Estimated by a model fitted to DFT

When Mg(0001) on CaSnO3(001) (orthorhombic perovskite structure) is calculated with estimated r2SCAN+rVV10 (remark: this method failed a lab check: a work of adhesion's change between two substrates), the interface separation energy is 3.1 J m-2.

We ran estimated r2SCAN+rVV10 on orthorhombic NiB(010) on top of orthorhombic Ba3P4(110) (remark: this method failed a lab check: work of separation) and found that its work of separation per unit area is 1.2 J m-2.

When monoclinic TaSe3(10-2) on top of trigonal Ti2O(01-11) is calculated with estimated r2SCAN+rVV10, the work of separation per unit area is 1.9 J m-2.

We ran estimated r2SCAN+rVV10 on P63/mmc Ti(0001) on P4/nmm LiOH(001) (remark: this method failed a lab check: work of separation) and found that its work of separation per unit area is 0.8 J m-2.